{"formula": "F13KN3O3PrRu3", "sg": "P-1", "xc": "ML-r2SCAN+U", "conduction-band effective mass [mₑ]": 34}
{"formula": "CuGeSe3Tm", "sg": "Pnma", "xc": "ML-r²SCAN", "conduction-band effective mass [mₑ]": 0.57}
{"formula": "GeK2NdS5Tl", "sg": "P3m1", "xc": "ML-r2SCAN+rVV10", "conduction-band effective mass [mₑ]": 0.69}
{"formula": "Lu17Al6WO36", "sg": "P1", "xc": "ML-r²SCAN", "conduction-band effective mass [mₑ]": 0.62}
{"formula": "Cl14MgRaSb2", "sg": "P1", "xc": "ML-r2SCAN+rVV10", "conduction-band effective mass [mₑ]": 1.56}
{"formula": "Cu2HgO4", "sg": "P21/c", "xc": "ML-r²SCAN", "conduction-band effective mass [mₑ]": 1.52}
{"formula": "Sr2AgAlSe4", "sg": "P21/c", "xc": "ML-r2SCAN+rVV10", "conduction-band effective mass [mₑ]": 0.271}
{"formula": "As2Br8Cd4F2HgIn6", "sg": "C2/c", "xc": "ML-r2SCAN+rVV10", "conduction-band effective mass [mₑ]": 0.40}
{"formula": "Ba2O6TaW", "sg": "Fm-3m", "xc": "ML-r2SCAN+U", "conduction-band effective mass [mₑ]": 0.64}
{"formula": "samarium orthovanadate", "sg": "P6422", "xc": "ML-r²SCAN", "conduction-band effective mass [mₑ]": 2.07}
{"formula": "Ca3H9MnRb", "sg": "P21", "xc": "ML-r²SCAN", "conduction-band effective mass [mₑ]": 2.59}
{"formula": "AgBa3O8Si2", "sg": "C2/m", "xc": "ML-r²SCAN", "conduction-band effective mass [mₑ]": 3.4}
{"formula": "CaFPSr", "sg": "P3m1", "xc": "ML-r2SCAN+rVV10", "conduction-band effective mass [mₑ]": 0.55}
{"formula": "PtGa10S10", "sg": "Pbam", "xc": "ML-r2SCAN+rVV10", "conduction-band effective mass [mₑ]": 0.36}
{"formula": "Rb2LiPbCl5", "sg": "P31m", "xc": "ML-r2SCAN+rVV10", "conduction-band effective mass [mₑ]": 0.82}
{"formula": "CoLi2O8RaV2", "sg": "P-3", "xc": "ML-r2SCAN+U", "conduction-band effective mass [mₑ]": 5.6}